Approximate values from a learned model for real and hypothetical materials.

formula, symmetry, functional, CBM effective mass [m₀]
NaV(AsO4)2, C2/m, ML-r2SCAN, 2.17
Dy2OSeF2, Cc, ML-r2SCAN, 1.71
C13H17NO3, P-1, ML-r2SCAN+rVV10, 7.5
ordered Ba0.5Ca0.5SiS3, C2/c, ML-r2SCAN, 1.08
K3Sc2InO6, C2/m, ML-r2SCAN, 0.59
ordered In0.25Ga0.75Nb3O9, Cm, ML-r2SCAN, 1.61
Li3ReH8, I-42m, ML-r2SCAN, 1.07
Li2GaBS4, Ibam, ML-r2SCAN, 0.60
In3NbO7, C222_1, ML-r2SCAN+U, 0.34
NaCaYCdF8, I-4m2, ML-r2SCAN, 0.65
KZn(BH4)3, R3, ML-r2SCAN, 1.11
RbBiGeS4, P2_1/c, ML-r2SCAN+rVV10, 0.61
Fr2UInBr6, Fm-3m, ML-r2SCAN+rVV10, 0.80
Cs7Rb7Mg2Mn2I22, C2/c, ML-r2SCAN+rVV10, 1.47
C26H14Cl2N2Se4, P-1, ML-r2SCAN+rVV10, 3.2
Ba3Nb5O14N, P-6, ML-r2SCAN, 1.36